These notes report only estimates from a machine-learned model of what the named methods would give, not calculations or measurements. Some random noise has been added.

For an interstitial Cu atom neighboring a substitutional Cu impurity in Ge, we find the estimated hybrid DFT (HSE06) binding energy (energy cost of separating the pair) for neutral pair from neutral constituents to be 1.4 eV.
The estimated DFT (r2SCAN) functional places the impurity-modified work of separation for CuZn(110)/Mg-terminated KMgF3(001) with 4.2e14 atoms/cm² of aluminum between film and substrate (remark: not checked against measurements) at 0.46 J/m^2.
The complex binding energy (neutral pair from neutral constituents, positive = bound) that estimated hybrid DFT (HSE06) assigns to a Ta interstitial next to As at the Zn position (Ta_{i}–As_{Zn}) in B4 ZnO is 3.0 eV.
Here the relaxed film-substrate work of separation for Ag(111) on LaGaO3(010) with 4.4 atoms/nm² of fluorine between them (remark: this method failed a lab check: a work of adhesion's change between two substrates) is given by estimated r2SCAN+rVV10 as 1.8 J/m^2.
For the S–N complex (S(i)–N(C)) in 3C-SiC, the association energy (positive means attraction) for neutral defects at the estimated hybrid DFT (HSE06) level of theory is 2.83 eV.
In the estimated hybrid DFT (HSE06) description of the Be_{Hf}-P_{O} associate in HfO₂ (Pca2₁, #29), the Eb for neutral defects (energy released on pairing) is 4.4 eV.
Estimated binding energy (> 0 is attractive) for neutral defects for a defect pair of Ru in an interstitial position and a Se monovacancy in zinc-blende ZnSe (estimated hybrid DFT (HSE06)): about 2.3 eV.
Evaluating the association energy (energy released on pairing, with all species neutral) for a single molybdenum adatom with the palladium-on-W substitution as its nearest neighbour in single-layer WSe2 with estimated hybrid DFT (HSE06) gives 4.7 eV.
The predicted association energy (neutral pair from neutral constituents, positive means attraction) for a fluorine–cobalt defect pair ($\mathrm{F_{Ge}}$–$\mathrm{Co_{i}}$) in zinc blende Si$_{0.5}$Ge$_{0.5}$ (F$\bar{4}$3m, #216, ordered alloy), using estimated hybrid DFT (HSE06), is 2.4 eV.
[estimated hybrid DFT (HSE06)] The pair binding energy for neutral pair from neutral constituents (> 0 is attractive) for a nearest-neighbor C_Si–W_i pair in zinc-blende Si0.5Ge0.5 (F-43m, chemically ordered alloy) is 0.61 eV.
We report the estimated hybrid DFT (HSE06) pairing energy (neutral defects, positive means attraction) for In on B's site next to S on N's site in h-BN (P63/mmc) as about 2.59 eV.
Estimated DFT (r2SCAN) predicts the segregation energy per dopant atom for Rh2Sb (relaxed from COD 7222905) on Si(110) with beryllium substituting for Si at the interface (remark: an idealized interface) to be about -1.5 eV.
Applied to interstitial silver held at the In3V cluster in diamond-cubic Ge (Fd-3m) (remark: all defects neutral), estimated hybrid DFT (HSE06) gives the binding energy of the added interstitial as about 2.16 eV.
Entry for the V_{Hf}-N_{i} associate in HfO2 (Pca2_1, no. 29): estimated hybrid DFT (HSE06) binding energy (positive if they attract) (between neutral defects) = about 5.3 eV.
